Surrogate-model predictions

estimated r2SCAN+rVV10 run on V3B2(110)/ScAl3(100) interface finished: separation work = 4.1 J/m^2
estimated r2SCAN+rVV10 run on CaZn2P2(0001)/rhombohedral InSe(0001) interface finished: separation work = 0.5 J/m^2
estimated r2SCAN+rVV10 run on YGe(001)/Os(10-10) interface finished: separation work = 3.5 J/m^2
estimated r2SCAN+rVV10 run on TiAlN2(001) [rock salt (100)]/ZrC(100) interface finished: separation work = 2.1 J/m^2
estimated r2SCAN+rVV10 run on ScRh3(100)/AlInN2(100) [wurtzite (11-20)] interface (remark: this method failed a lab check: work of separation) finished: separation work = 3.3 J/m^2
estimated r2SCAN+rVV10 run on MnGa(001)/NiB(010) interface finished: separation work = 3.5 J/m^2
estimated r2SCAN+rVV10 run on Ni3B(001)/Ba2ZnAs2(110) interface (remark: this method failed a lab check: work of separation) finished: separation work = 1.6 J/m^2
estimated r2SCAN+rVV10 run on CoGa(110)/TaIr3(111) interface finished: separation work = 4.1 J/m^2
estimated r2SCAN+rVV10 run on Ti2GaC(0001)/Ac2O3(01-11) interface (remark: this method failed a lab check: work of separation) finished: separation work = 1.7 J/m^2
estimated r2SCAN+rVV10 run on Y2BiO2(001)/InSb(110) interface (remark: this method failed a lab check: work of separation) finished: separation work = 1.9 J/m^2
estimated r2SCAN+rVV10 run on ZrRu(110)/ScAl3(110) interface finished: separation work = 3.3 J/m^2
estimated r2SCAN+rVV10 run on CuAl2-structured Ni2B(112) with an Ag(001) overlayer (remark: this method has passed no lab check, and failed one on pairs that react) finished: ideal work of separation (W_sep) = 2.6 J/m^2